Estimated by a model fitted to DFT

ML-HSE run on beta-silicon carbide, tin at the carbon position neighboring a missing silicon atom finished: pairing energy (Sn_C^+1 + V_Si^0 ⇌ (Sn_C–V_Si)^+1, positive = bound) = 4.48 eV
ML-predicted HSE run on cubic diamond (carbon), substitutional germanium neighboring a chlorine interstitial finished: pairing energy (neutral pair from neutral constituents, positive = bound) = 0.13 eV
ML-predicted HSE run on 2H-aluminum nitride, calcium at the aluminum position neighboring niobium at the aluminum position finished: pairing energy (n-type limit, E_F = E_c, positive = bound) = -0.12 eV
ML-estimated HSE run on m-zirconia, fluorine at the oxygen position neighboring lithium at the zirconium position finished: pairing energy (F_O^+1 + Li_Zr^-1 ⇌ (F_O–Li_Zr)^0, positive = bound) = 0.85 eV
ML-estimated HSE run on bixbyite indium oxide, fluorine interstitial neighboring a nickel interstitial finished: pairing energy (Fermi level at the host's own trapped hole's level, positive = bound) = 0.06 eV
ML-predicted HSE run on monoclinic HfO2 (P21/c), La on Hf's site next to interstitial N finished: pairing energy (La_Hf^-1 + N_i^-3 ⇌ (La_Hf–N_i)^-4, positive = bound) = -0.17 eV
ML-predicted HSE run on α-quartz SiO2 (P3221), Re on Si's site next to interstitial F finished: pairing energy (Re_Si^+2 + F_i^0 ⇌ (Re_Si–F_i)^+2, positive = bound) = 2.06 eV
estimated HSE run on BN (boron nitride) (F-43m), carbon at the nitrogen position neighboring a fluorine interstitial finished: pairing energy (neutral pair from neutral constituents, positive = bound) = 2.96 eV
ML-predicted HSE run on zincblende aluminum arsenide (F-43m), cadmium at the aluminum position neighboring chlorine at the arsenic position finished: pairing energy (neutral pair from neutral constituents, positive = bound) = 2.34 eV
estimated HSE run on wurtzite gallium nitride, tellurium at the nitrogen position neighboring a missing nitrogen atom finished: pairing energy (Te_N^+1 + V_N^+2 ⇌ (Te_N–V_N)^+3, positive = bound) = -0.06 eV
estimated HSE run on monoclinic gallium oxide, magnesium at the gallium position neighboring silicon at the oxygen position finished: pairing energy (Mg_Ga^-1 + Si_O^-1 ⇌ (Mg_Ga–Si_O)^-2, positive = bound) = -0.81 eV
ML-HSE run on silicon-I, substitutional nitrogen neighboring substitutional vanadium finished: pairing energy (neutral pair from neutral constituents, positive = bound) = 1.76 eV
ML-predicted HSE run on α-Al2O3 (R-3c), P on Al's site next to interstitial H finished: pairing energy (neutral pair from neutral constituents, positive = bound) = 2.28 eV
surrogate HSE run on InGaZnO4 (IGZO) (P2/m), silicon at the oxygen position neighboring a missing oxygen atom, an ordered alloy finished: pairing energy (n-type limit, E_F = E_c, positive = bound) = 1.02 eV
surrogate HSE run on CuAu-I ordered GaInAs2 (P-4m2), arsenic self-interstitial neighboring a sodium interstitial, an ordered alloy finished: pairing energy (n-type limit, E_F = E_c, positive = bound) = 0.13 eV
estimated HSE run on cuprite cuprous oxide, chlorine at the oxygen position neighboring zirconium at the copper position finished: pairing energy (E_F = E_v + E_g/2, positive = bound) = 0.34 eV